Surrogate-model predictions

- Fe (110) (Im-3m) covered by Cu3Sn (100) (Pmmn): surrogate r²SCAN+rVV10 ideal work of separation (W_sep) 3.5 J/m^2
- Pm-3m LaCd(111) on Pm-3m PrHg(110): surrogate r²SCAN+rVV10 ideal work of separation (W_sep) 1.67 J/m^2
- Pnma HfSi(110) on P42/n Zr3Si(110): surrogate r²SCAN+rVV10 ideal work of separation (W_sep) 3.56 J/m^2
- P63/mmc Mo2GaC(10-12) on I4/mmm In(001): surrogate r²SCAN+rVV10 ideal work of separation (W_sep) 1.95 J/m^2
- InPO4 (010) (Cmcm) covered by Rh (111) (Fm-3m): surrogate r²SCAN+rVV10 (remark: this method failed a lab check: work of separation) ideal work of separation (W_sep) 1.11 J/m^2
- FeNi3 (111) (Pm-3m) covered by Ti6O (0001) (P-31c): surrogate r²SCAN+rVV10 ideal work of separation (W_sep) 5.26 J/m^2
- AlP (110) (F-43m) covered by Ru5Si3 (110) (Pbam): surrogate r²SCAN+rVV10 (remark: this method failed a lab check: work of separation) ideal work of separation (W_sep) 3.26 J/m^2
- Al (111) (Fm-3m) covered by Ti5Te4 (100) (I4/m): surrogate r²SCAN+rVV10 ideal work of separation (W_sep) 0.58 J/m^2
- Ga2O3 (01-12) (R-3c) covered by SrCO3 (101) (Pnma): surrogate r²SCAN+rVV10 ideal work of separation (W_sep) 1.06 J/m^2
- LuS (100) (Fm-3m) covered by FeAl3Si2 (001) (Pbcn): surrogate r²SCAN+rVV10 ideal work of separation (W_sep) 1.81 J/m^2
- Zr2Ni (110) (I4/mcm) covered by LaB6 (111) (Pm-3m): surrogate r²SCAN+rVV10 ideal work of separation (W_sep) 2.95 J/m^2
- ZnRh2O4 (100) (Fd-3m) covered by V (100) (Im-3m): surrogate r²SCAN+rVV10 (remark: this method failed a lab check: work of separation) ideal work of separation (W_sep) 4.52 J/m^2
- Ba2ZnAs2 (010) (Ibam) covered by RbCl (100) (Fm-3m): surrogate r²SCAN+rVV10 ideal work of separation (W_sep) 0.57 J/m^2
- P21/c Co2Al9(001) on Pm-3m CsAu(100): surrogate r²SCAN+rVV10 (remark: this method failed a lab check: work of separation) ideal work of separation (W_sep) 1.41 J/m^2
- Nb (111) (Im-3m) covered by Co (10-11) (P6_3/mmc): surrogate r²SCAN+rVV10 ideal work of separation (W_sep) 4.32 J/m^2
- CoCr2O4 (100) (Fd-3m) covered by SiC (100) (F-43m): surrogate r²SCAN+rVV10 ideal work of separation (W_sep) 6.67 J/m^2
- Se (10-10) (P3_121) covered by HfSiO4 (110) (I4_1/amd): surrogate r²SCAN+rVV10 ideal work of separation (W_sep) 0.27 J/m^2
- BaTiO3 (100) (P4mm) covered by AlAs (110) (F-43m): surrogate r²SCAN+rVV10 ideal work of separation (W_sep) 1.04 J/m^2
- Fm-3m VN(100) on F-43m GaN(100): surrogate r²SCAN+rVV10 (remark: this method failed a lab check: work of separation) ideal work of separation (W_sep) 2.98 J/m^2
- Cr (110)–SnO2 (101) interface: surrogate r²SCAN+rVV10 (remark: this method failed a lab check: a work of adhesion's change between two substrates) separation work 3.74 J/m^2
- ZrH2 (101) (I4/mmm) covered by Fe3Si (100) (Fm-3m): surrogate r²SCAN+rVV10 ideal work of separation (W_sep) 2.96 J/m^2
- NbGa3 (112) (I4/mmm) covered by W2B (101) (I4/mcm): surrogate r²SCAN+rVV10 ideal work of separation (W_sep) 3.89 J/m^2
- CaAg (111) (Cmcm) covered by Co (10-11) (P6_3/mmc): surrogate r²SCAN+rVV10 ideal work of separation (W_sep) 2.43 J/m^2
- P63/mmc TaS2(0001) on P-6m2 GaSe(0001): surrogate r²SCAN+rVV10 (remark: this method failed a lab check: work of separation) ideal work of separation (W_sep) 0.3 J/m^2